Learned estimates of DFT results for possibly hypothetical materials (not calculations)

1. Mg$_{3}$Bi$_{2}$ (magnesium bismuthide) in P4$_{2}$/nmc, neutral $\mathrm{Va_{Bi}}$ center, Bi-rich: ML-r²SCAN defect formation enthalpy ΔH$_{f}$ 2.65 eV